RhBi12Y3O24 [R-3] | ML-DFT-r2SCAN | estimated energy band gap: 2.00 eV